## francium cesium thallium fluoride (FrCsTl<sub>4</sub>F<sub>14</sub>) (P-1)
ML-r²SCAN results
cohesive energy: 3.3 eV/atom

## PdRhAs (P4/nmm)
ML-r²SCAN results
vibrational free energy (600 K): -167 meV/atom

## B<sub>15</sub>AsSe<sub>16</sub> (Cm)
ML-r²SCAN and HSE06 results
largest clamped film e31f: 0.21 C/m²

## Na<sub>6</sub>Zn<sub>3</sub>(AsO<sub>4</sub>)<sub>4</sub> (I-43d)
ML-r²SCAN results
predicted band gap with spin-orbit coupling: 3.5 eV

## lithium cadmium gallium fluoride (LiCdGaF<sub>6</sub>) (P-31c)
ML-r²SCAN results
predicted least direct gap: 5.5 eV

## TaSi<sub>6</sub>Mo<sub>5</sub> (P4/mmm)
ML-r²SCAN results
interband ε2 (2 eV): 20

## PdSb4Se8 (F-43m)
ML-r²SCAN+rVV10 results
rms Fermi velocity: 2.6 ×10⁵ m/s

## strontium yttrium silver oxide (SrYAgO<sub>3</sub>) (P2<sub>1</sub>/m), (011) facet
ML-r²SCAN results
filled surface states above valence top: 0.24 eV

## Ge<sub>2</sub>Se<sub>3</sub> (R-3c)
ML-r²SCAN+rVV10 results
interband ε2 (5 eV): 11

## Hf<sub>6</sub>TaSi<sub>2</sub>Mo<sub>2</sub>Ir<sub>6</sub> (P-3m1)
ML-r²SCAN results
hydrostatic bulk modulus: 231 GPa

## MgCoCl4 (P2/m)
ML-r²SCAN+U+rVV10 shifted to the HSE06 gap results
efficiency of an ideal solar cell 0.5 μm thick by direct absorption: 0 %

## Cs2CoSnO4 (I-4)
ML-PBEsol+U results
reflectance below the gap: 0.10

## O<sub>7</sub>H<sub>13</sub>N<sub>3</sub> (P-1)
ML-r²SCAN + spin-orbit coupling results
r2SCAN gap with the coupling: 4.3 eV

## calcium zinc fluoride (Ca<sub>2</sub>ZnF<sub>6</sub>) (P-1)
ML-r²SCAN shifted to the HSE06 gap results
Abbe number: 101

## MnNi2Rh (P4/mmm)
ML-r²SCAN results
lowest plasma frequency: 5.2 eV

## C<sub>94</sub>Fe<sub>6</sub> glass (3.262 g/cc)
ML-r²SCAN+rVV10 results
remark: a learned potential made the glass
mean bond length: 1.57 Å